Estimates, from a fitted model

Chapter 3 focuses on SiSb2Se4, with an ML-estimated thermal conductivity λ of 0.39 W/(m K).
Chapter 3 focuses on Cu3N4Tl2, with an ML-estimated thermal conductivity λ of 2.9 W/(m K).